Approximate values: calculated results with some random noise added.

When the 2D heterostructure WTeS/PdS₂ (remark: this method failed a lab check: barrier for holes) is treated with approximate r2SCAN+rVV10 with HSE06 band edges, the valence band lineup (PdS₂ measured from WTeS) is about -0.09 eV.
Method: approximate r²SCAN; property: conduction band lineup (In₀.₅Ga₀.₅As measured from InP); structure: the junction between the In₀.₅Ga₀.₅As layer and the underlying (001)-oriented InP; value: -0.4 eV.
Using approximate HSE06, we find that the metastable E_CBM - E(+1/0) for a substitutional La impurity at the Sr site paired with a substitutional Mg impurity at the Ti site (La(Sr)–Mg(Ti)) in tetragonal SrTiO₃ (I4/mcm) (remark: sensitive to the host's soft mode; the perfect host can distort, which the reference lacks; the host may rearrange around La_Sr–Mg_Ti(+1)) is about 2.15 eV.
The approximate r2SCAN+rVV10 with HSE06 band edges functional places the Schottky barrier height for electrons for Sc(0001) on LiF(001) (rock salt structure) at about 3.8 eV.
Going by approximate r2SCAN (VASP, unrelaxed), the electron Schottky barrier shift ΔφBn for the selenium impurity occupying silicon site 2 in plane 2, surrounded by 4 Si, at an amorphous Ni₀.₅₀Si₀.₅₀ contact on silicon (sample 4) should be -0.68 eV.
The approximate r²SCAN data give the unrelaxed Wad for crystalline MoOs on amorphous Al₂O₃ (remark: a learned potential made the glass) as about 1.8 J m⁻².
For the Schottky barrier height for electrons of Ti₂Ga on top of β-Ga₂O₃(100) (remark: this method failed its lab check), approximate r2SCAN with HSE06 band edges yields about 0.12 eV.
For reference, the approximate HSE06 E(-1/-2) - E_VBM for a substitutional C impurity at the O site paired with a substitutional Y impurity at the Hf site (C(O)–Y(Hf)) in ordered Hf₀.₅Zr₀.₅O₂ (Pc, ordered alloy) is about 3.4 eV.
The predicted unrelaxed Wad for crystalline NiW on amorphous HfSiO₄, with 7 interfacial O atoms per nm² (remark: a learned potential made the glass), using approximate r²SCAN, is 1.59 J m⁻².
